Surrogate-model predictions for real and hypothetical materials (not simulated directly):

We ran ML-r2SCAN+rVV10 on a-Sn49Te39Ge12 (remark: a learned potential made the glass) and found that its density is 5.90 g/cc. We ran ML-r²SCAN on Na2Pd2Sb (C2/c) and found that its intrinsic resistivity at 300 K is 29.8 micro-ohm cm.